formula & space group & system & theory & energy required to interchange two atoms on nearby lattice sites [eV] \\
\hline
Bi3In3Ca & P-6 & Bi_Ca + Ca_Bi antisite pair, charge: 0 & ML-r²SCAN+rVV10 & 1.18 \\
La3CSe2 & C2/c & C_Se + Se_C antisite pair, charge: 0 & ML-r2SCAN & 2.59 \\
InAs3 & R-3m & As_In + In_As antisite pair, charge: 0 & ML-r2SCAN & 0.85 \\
distrontium cuprate (Sr2CuO3) & Immm & Sr_Cu + Cu_Sr antisite pair, charge: 0 & ML-r2SCAN & 4.40 \\
Zr2Hf3Si & P63/mmc & Si and Hf on each other's sites, charge: 0 & ML-r2SCAN & 1.77 \\
Ga2Ta2Zr3Si & Cmcm & Ta_Ga + Ga_Ta antisite pair, charge: 0 & ML-r2SCAN & 2.02 \\
MnZr6Ge2 & P-62m & Zr_Mn + Mn_Zr antisite pair, charge: 0 & ML-r2SCAN & 1.52 \\
GaIn4Sr & Cmcm & In_Ga + Ga_In antisite pair, charge: 0 & ML-r2SCAN & 0.17 \\
Sc2FeGe2 & C2/m & Fe and Ge on each other's sites, charge: 0 & ML-r2SCAN & 1.91 \\
vanadium disilicide (VSi2) & P6422 & Si/V site exchange, charge: 0 & ML-r2SCAN & 4.34 \\
Sc5Si3 & P63/mcm & Si_Sc + Sc_Si antisite pair, charge: 0 & ML-r2SCAN & 5.08 \\
NbGaCaO5 & C2/c & Ga_Nb + Nb_Ga antisite pair, charge: 0 & ML-r2SCAN & 1.02 \\
Pd4KSe2 & Cmmm & K_Pd + Pd_K antisite pair, charge: 0 & ML-r²SCAN+rVV10 & 2.68 \\
Ru3La5 & P-1 & La_Ru + Ru_La antisite pair, charge: 0 & ML-r2SCAN & 2.69 \\
potassium phosphate tribasic (K3PO4) & P213 & K_P + P_K antisite pair, charge: 0 & ML-r2SCAN & 6.15 \\
Ga6Nb10C & P-31m & Ga_Nb + Nb_Ga antisite pair, charge: 0 & ML-r2SCAN & 2.84 \\